Estimated by a model fitted to DFT

formula & symmetry & case & functional & result \\
\hline
β-gallium oxide & - & Y atom occupying a Ga lattice site paired with the Ga self-interstitial & ML-predicted HSE & E$_b$ (positive = bound) for Fermi level in the middle of the gap 0.31 eV \\
beta-silicon nitride & - & Ga atom occupying a N lattice site paired with a Mg atom occupying a Si lattice site & ML-HSE & E$_b$ (positive = bound) for (Ga$_\text{N}$-Mg$_\text{Si}$)[-] formed from Ga$_\text{N}$[+] + Mg$_\text{Si}$[2-] 1.82 eV \\
3C-silicon carbide & F$\bar{4}$3m & Al atom occupying a C lattice site paired with a Sb atom occupying a C lattice site & surrogate HSE & E$_b$ (positive = bound) for (Al$_\text{C}$-Sb$_\text{C}$)[2+] formed from Al$_\text{C}$[+] + Sb$_\text{C}$[+] 0.27 eV \\
zinc-blende SiGe & - & Ga atom occupying a Si lattice site paired with a Na atom occupying a Si lattice site, long-range-ordered alloy & surrogate HSE & E$_b$ (positive = bound) for (Ga$_\text{Si}$-Na$_\text{Si}$)[+] formed from Ga$_\text{Si}$[-] + Na$_\text{Si}$[+] + h⁺ 0.37 eV \\
monoclinic zirconia & P2$_1$/c & Y atom occupying a Zr lattice site paired with the Zr vacancy & ML-predicted HSE & E$_b$ (positive = bound) for (Y$_\text{Zr}$-V$_\text{Zr}$)[-] formed from Y$_\text{Zr}$[-] + V$_\text{Zr}$[0] 0.34 eV \\
hafnium silicate (HfSiO$_4$) & I4$_1$/amd & W atom occupying a Hf lattice site paired with the Si vacancy & ML-estimated HSE & E$_b$ (positive = bound) for (W$_\text{Hf}$-V$_\text{Si}$)[2-] formed from W$_\text{Hf}$[2+] + V$_\text{Si}$[4-] 3.86 eV \\
wurtzite ZnO & P63mc & Cu on Zn's site next to Ge on Zn's site & ML-predicted HSE & E$_b$ (positive = bound) for (Cu$_\text{Zn}$-Ge$_\text{Zn}$)[2+] formed from Cu$_\text{Zn}$[0] + Ge$_\text{Zn}$[2+] 0.2 eV \\
zinc-blende GaP & F-43m & In on Ga's site next to a vacancy of P & ML-HSE & E$_b$ (positive = bound) for (In$_\text{Ga}$-V$_\text{P}$)[3-] formed from In$_\text{Ga}$[0] + V$_\text{P}$[3-] 0.65 eV \\
wurtzite AlN & P63mc & C on Al's site next to Nb on Al's site & ML-estimated HSE & E$_b$ (positive = bound) for (C$_\text{Al}$-Nb$_\text{Al}$)[+] formed from C$_\text{Al}$[+] + Nb$_\text{Al}$[0] 1.26 eV \\
CuAu-I ordered InGaAs$_2$ & P$\bar{4}$m2 & W atom occupying a Ga lattice site paired with an Y atom occupying a Ga lattice site, long-range-ordered alloy & ML-HSE & E$_b$ (positive = bound) for (W$_\text{Ga}$-Y$_\text{Ga}$)[2+] formed from W$_\text{Ga}$[2+] + Y$_\text{Ga}$[0] 0.01 eV \\
theta-alumina & C2/m & Sr atom occupying an Al lattice site paired with a Zr atom occupying an Al lattice site & ML-HSE & E$_b$ (positive = bound) for (Sr$_\text{Al}$-Zr$_\text{Al}$)[-] formed from Sr$_\text{Al}$[-] + Zr$_\text{Al}$[0] 0.24 eV \\
diamond cubic silicon & - & substitutional Ag paired with substitutional S & ML-predicted HSE & E$_b$ (positive = bound) for (Ag$_\text{Si}$-S$_\text{Si}$)[0] formed from Ag$_\text{Si}$[-] + S$_\text{Si}$[+] 2.31 eV \\
monoclinic hafnium oxide & - & Ag atom occupying a Hf lattice site paired with a Si atom occupying a Hf lattice site & ML-predicted HSE & E$_b$ (positive = bound) for Fermi level at the host's own trapped hole's level 0.53 eV \\
diamond-cubic Ge & Fd-3m & Cl on Ge's site next to S on Ge's site & ML-predicted HSE & E$_b$ (positive = bound) for (Cl$_\text{Ge}$-S$_\text{Ge}$)[3+] formed from Cl$_\text{Ge}$[2+] + S$_\text{Ge}$[+] 2.07 eV \\
zinc-blende GaAs & F-43m & Hf on Ga's site next to N on As's site & ML-estimated HSE & E$_b$ (positive = bound) for neutral pair from neutral constituents 0.42 eV \\
alpha-gallium nitride & - & Ga self-interstitial paired with a K interstitial & ML-HSE & E$_b$ (positive = bound) for neutral pair from neutral constituents 0.28 eV \\
diamond (carbon) & - & substitutional O paired with a Li interstitial & ML-predicted HSE & E$_b$ (positive = bound) for (O$_\text{C}$-Li$_\text{i}$)[2+] formed from O$_\text{C}$[+] + Li$_\text{i}$[+] 0.23 eV \\
alpha-quartz silica & - & Cr interstitial paired with a Li interstitial & ML-predicted HSE & E$_b$ (positive = bound) for (Cr$_\text{i}$-Li$_\text{i}$)[2+] formed from Cr$_\text{i}$[+] + Li$_\text{i}$[+] -0.99 eV \\
HZO (HfZrO$_4$) & Pc & C atom occupying an O lattice site paired with a Sr atom occupying a Zr lattice site, long-range-ordered alloy & ML-predicted HSE & E$_b$ (positive = bound) for (C$_\text{O}$-Sr$_\text{Zr}$)[4+] formed from C$_\text{O}$[6+] + Sr$_\text{Zr}$[2-] 2.8 eV \\
bixbyite indium oxide & Ia$\bar{3}$ & N atom occupying an O lattice site paired with a Sr atom occupying an In lattice site & ML-predicted HSE & E$_b$ (positive = bound) for (N$_\text{O}$-Sr$_\text{In}$)[3+] formed from N$_\text{O}$[4+] + Sr$_\text{In}$[-] 1.84 eV \\
rutile tin dioxide & - & As atom occupying a Sn lattice site paired with a Ga atom occupying a Sn lattice site & ML-estimated HSE & E$_b$ (positive = bound) for Fermi level at the valence band maximum -0.04 eV \\
2H-MoS2 & P63/mmc & As on Mo's site next to Fe on Mo's site & estimated HSE & E$_b$ (positive = bound) for (As$_\text{Mo}$-Fe$_\text{Mo}$)[0] formed from As$_\text{Mo}$[0] + Fe$_\text{Mo}$[0] -0.02 eV \\